Surrogate-model predictions

HfO$_{2}$ (Pca2$_{1}$, #29), B substituting for Hf next to Ti substituting for Hf / ML-predicted HSE06 (remark: shallow levels aren't counted) / ε(3-/4-) − E$_{v}$: 5.62 eV
β-Si$_{3}$N$_{4}$, migration of the Pt interstitial, singly positive / ML-predicted HSE06 / migration barrier: 0.53 eV
InP, Be substituting for In next to Hf substituting for In / surrogate HSE06 / complex binding energy (positive = bound) for E$_{F}$ = E$_{v}$ + E$_{g}$/2: 0.29 eV
4H-SiC, Mg substituting for Si next to a Cu interstitial / surrogate HSE06 / complex binding energy (positive = bound) for Mg$_\text{Si}^{1-}$ + Cu$_\text{i}^{1+}$ -> (Mg$_\text{Si}$–Cu$_\text{i}$)$^{0}$: 1.32 eV
zircon-type HfSiO$_{4}$, Fe substituting for Si next to K substituting for Si / estimated HSE06 (remark: shallow levels aren't counted) / E$_{c}$ − ε(3-/4-): 3.74 eV
α-quartz SiO$_{2}$, Cu interstitial next to a Na interstitial / surrogate HSE06 (remark: shallow levels aren't counted) / ε(0/2-) − E$_{v}$: 7.69 eV
MgO (Fm-3m), F on O's site next to Lu on Mg's site / ML-HSE06 / complex binding energy (positive = bound) for F$_\text{O}^{1+}$ + Lu$_\text{Mg}^{0}$ + e⁻ -> (F$_\text{O}$–Lu$_\text{Mg}$)$^{0}$: 0.77 eV
Ge, Pd–vacancy pair moving on the Ge sublattice, singly negative / estimated r2SCAN / migration barrier: 0.82 eV
2H-WSe$_{2}$, Sb substituting for W next to Sc substituting for W / estimated HSE06 / complex binding energy (positive = bound) for Sb$_\text{W}^{1-}$ + Sc$_\text{W}^{2-}$ -> (Sb$_\text{W}$–Sc$_\text{W}$)$^{3-}$: -0.77 eV
baddeleyite (ZrO$_{2}$), Sb substituting for Zr next to a Fe interstitial / ML-HSE06 (remark: shallow levels aren't counted) / ε(4+/3+) − E$_{v}$: 1.37 eV
β-Ga2O3 (C2/m), W on Ga's site next to a vacancy of O / surrogate HSE06 / complex binding energy (positive = bound) for neutral defects: 0.46 eV
alpha-quartz GeO$_{2}$, F interstitial next to a vanadium interstitial / ML-estimated HSE06 / complex binding energy (positive = bound) for F$_\text{i}^{1-}$ + vanadium$_\text{i}^{0}$ -> (F$_\text{i}$–vanadium$_\text{i}$)$^{1-}$: 0.63 eV